Task: estimate the ML-r²SCAN result for Mg1 Ni8 (I4/mmm, tetragonal).
Answer: plasma frequency 5.34 eV